crystal & space group & functional & elastic stiffness C11 [GPa] \\
\hline
BeNiPb$_{2}$S$_{2}$N & Pm & ML-r2SCAN & 83 \\
CaAc2Ni2O6 & C2/c & ML-r2SCAN & 213 \\
Sr$_{3}$Mg$_{2}$O$_{4}$F$_{2}$ & I4/mmm & ML-r2SCAN & 176 \\
Hf$_{8}$ZrSc$_{7}$In$_{14}$Au$_{2}$ & I4/mmm & ML-r2SCAN & 158 \\
intermetallic Sr$_{2}$Ta$_{15}$Al$_{2}$ & R$\bar{3}$m & ML-r2SCAN & 210 \\
GdSc(AsO4)2 & P21/c & ML-r2SCAN & 184 \\
ScY3Pd4 & I4/mmm & ML-r2SCAN & 149 \\
Hf$_{9}$ZnTeP$_{20}$ & Pmm2 & ML-r2SCAN+rVV10 & 234 \\
intermetallic SrAgZnAl & Amm2 & ML-r2SCAN & 85 \\
intermetallic Mg$_{6}$Zn$_{5}$Sr & Cmmm & ML-r2SCAN & 83 \\
intermetallic ScTiZnIn & P4mm & ML-r2SCAN & 134 \\
intermetallic Zr$_{2}$Pd$_{2}$Bi & P4/mbm & ML-r2SCAN & 171 \\